formula & functional & remark & separation work [J m-2] \\
\hline
BaWO4(001) (scheelite type)/Ta(110) interface & ML-r2SCAN+rVV10 & this method failed a lab check & 1.56 \\
K(110) on ZrN(110) (rock salt structure) & ML-r2SCAN+rVV10 & this method failed a lab check & 1.10 \\
Sn-terminated Zr2SnC(0001) (211 MAX type)/Mo(110) interface & ML-r2SCAN+rVV10 & this method failed a lab check & 3.55 \\
CaZrO3(001) (orthorhombic perovskite type)/TiN(001) interface & ML-r2SCAN+rVV10 & this method failed a lab check & 1.39 \\
YSi(010) (CrB type)/Pd(111) interface & ML-r2SCAN+rVV10 & this method failed a lab check & 3.68 \\
TiAl(101) on TiC(110) (rock salt structure) & ML-r2SCAN+rVV10 & this method failed a lab check & 4.84 \\
K-terminated KMgF3(001) (cubic perovskite type)/Ag(111) interface & ML-r2SCAN+rVV10 & this method failed a lab check & 0.30 \\
YAlO3(010) (orthorhombic perovskite type)/Sr(111) interface & ML-r2SCAN+rVV10 & this method failed a lab check & 2.34 \\
Al-terminated Ti3AlC2(0001) (312 MAX type)/Pb(001) interface & ML-r2SCAN+rVV10 & this method failed a lab check & 1.21 \\
CeO2(110) (fluorite type)/Ni(001) interface & ML-r2SCAN+rVV10 & this method failed a lab check & 2.05 \\
Ta3N5(011) (pseudobrookite type)/Tl(0001) interface & ML-r2SCAN+rVV10 & this method failed a lab check & 0.68 \\
Ti-terminated Ti2GaC(0001) (211 MAX type)/Be(0001) interface & ML-r2SCAN+rVV10 & this method failed a lab check & 4.53 \\